Surrogate-model predictions

Q: What does ML-HSE06 give for Sr on the Zr site paired with a W atom occupying a Zr site in monoclinic ZrO2 (P21/c) (remark: shallow levels aren't counted)?
A: The depth of the 0/-1 level below the CBM is 1.81 eV.

Task: estimate the ML-HSE06 result for an extra O atom between lattice sites paired with P on the Al sublattice at nearest-neighbour distance in α-Al2O3 (R-3c) (remark: shallow levels aren't counted).
Answer: E_C − ε(+2/0) 5.18 eV

Q: What does ML-estimated HSE06 give for Al replacing a Si atom paired with a Mn atom at an interstitial site in SiGe, ordered as zinc blende (the real alloy is random) (remark: shallow levels aren't counted)?
A: The energy of the +1/0 transition below the conduction band bottom is 0.53 eV.

Q: What does surrogate HSE06 give for the Fe-on-In substitution and a single O vacancy on neighbouring sites in crystalline InGaZnO4, with Ga and Zn ordered in rows (remark: shallow levels aren't counted)?
A: The E_C − ε(+1/-1) is 0 eV.

Q: What does ML-HSE06 give for As substituting for Si paired with Ba at a Si site in 4H-SiC (P63mc) (remark: shallow levels aren't counted)?
A: The +2/+1 transition level relative to the CBM (downward) is 2.9 eV.